AlCa3In11La4Li [P-42m] by ML-r²SCAN -> least unscreened plasma energy over polarisations 2.40 eV
K2LiCdCl5 [Cmc21] by ML-r²SCAN+rVV10 shifted to the HSE06 gap -> onset of direct absorption at 10 per μm 6.08 eV
Ba2CaV2Si9N18 [P-1] by ML-r²SCAN -> predicted least direct gap 1.17 eV
Ag4CaIn2Mg [R-3m] by ML-r²SCAN -> Young's modulus 49.2 GPa